A fitted model's guesses for possibly hypothetical materials (not first-principles results)

According to ML-r²SCAN+rVV10, the Bi$_2$TlSbTe$_2$Br$_6$(001) surface (C2) has a surface energy per unit area of 0.2 J/m^2.